Estimates for ideal, clean interfaces

estimated r2SCAN+rVV10 predicts that B35 CoSn(20$\bar{2}$1) on top of orthorhombic AlInN$_2$(110) [wurtzite (10-10)] (remark: this method failed a lab check: work of separation) has a work per unit area to separate the interface into two free surfaces of 1.74 J/m². estimated r2SCAN+rVV10 gives orthorhombic MoP$_2$(021) on top of TiAl3-type NbGa$_3$(001) a work per unit area to separate the interface into two free surfaces of 2.66 J/m². estimated r2SCAN+rVV10 gives body-centered cubic Mo(111) on top of hexagonal Ru(0001) a work per unit area to separate the interface into two free surfaces of 4.94 J/m². estimated r2SCAN+rVV10 predicts that Cmcm CaAg(111) on R-3c Ni3C(11-23) has a work per unit area to separate the interface into two free surfaces of 2.7 J/m².